{"compound": "Li2Sb", "space_group": "Cmc21", "method": "ML-r²SCAN", "visible light transmittance of a 10 nm film [%]": 51.0}
{"compound": "Tl3IrF7", "space_group": "Cm", "method": "ML-PBEsol+U", "largest electromechanical coupling k_t² [%]": 4.58}
{"compound": "O12H8In2N4", "space_group": "C2/c", "method": "ML-r2SCAN+rVV10 shifted to the HSE06 gap", "birefringence Δn at long wavelengths": 0.154}
{"compound": "TiMnGa6Ge3P", "space_group": "P4/nmm", "method": "ML-r²SCAN", "magnetisation μ0M [T]": 0.011}